Estimated by a model fitted to DFT

[surrogate r2SCAN+rVV10] hexagonal MoP(0001)/tetragonal TaRu(110) stack: interface separation energy = 5.5 J m-2
[surrogate r2SCAN+rVV10] rhombohedral InF3(10-14)/tetragonal CaMoO4(001) stack: interface separation energy = 1.2 J m-2
[surrogate r2SCAN+rVV10] CrB-type NiB(111)/cubic CoAl(111) stack: interface separation energy = 4.2 J m-2
[surrogate r2SCAN+rVV10] CuAu-I-type MnPt(110)/fcc Cu(110) stack: interface separation energy = 3.2 J m-2
[surrogate r2SCAN+rVV10] face-centered cubic Pd(111)/cubic Ni3Ge(111) stack: interface separation energy = 3.9 J m-2
[surrogate r2SCAN+rVV10] trigonal Se(10-10)/cubic PbS(100) stack: interface separation energy = 0.4 J m-2
[surrogate r2SCAN+rVV10] orthorhombic Y3Ge5(010)/face-centered cubic Pd(100) stack: interface separation energy = 3.5 J m-2
[surrogate r2SCAN+rVV10] P4/nmm LaSF(001) on Fd-3m C(111): interface separation energy = 1.9 J m-2